Task: estimate the ML-r²SCAN result for tetragonal Ti7U4YGe8 (P4mm, tetragonal).
Answer: plasma frequency 1.9 eV

Task: estimate the ML-r²SCAN result for Ta4Mo (I4/m).
Answer: plasma frequency 6.4 eV

Q: What does ML-r²SCAN give for orthorhombic Al3ZnTi4 (Pmmm, orthorhombic)?
A: The plasma frequency is 3.9 eV.

Task: estimate the ML-r²SCAN result for tetragonal Rh2ScGe2 (I4/mmm, tetragonal).
Answer: plasma frequency 4.1 eV